Formula; Space group; Theory; Remark; Result
monoclinic Ge1 La1 Na1 Sc2 Se7; P2_1; ML-r2SCAN+rVV10; -; electron effective mass 0.9 m_e
Pd(100)–single-layer α-In2Se3 (octahedral In down) interface; -; ML-r2SCAN+rVV10; -; unrelaxed work of separation 2.1 J/m²
In0.5Ga0.5As/AlSb heterojunction, (110) orientation, at the in-plane lattice constant of InP; -; ML-HSE06 + spin-orbit coupling; this method failed a lab check; hole barrier from the first layer into the second -0.5 eV
a-HfO2/crystalline AgVC2 interface; -; ML-r2SCAN; "a learned potential made the glass; this method failed a lab check"; effective work function 4.2 eV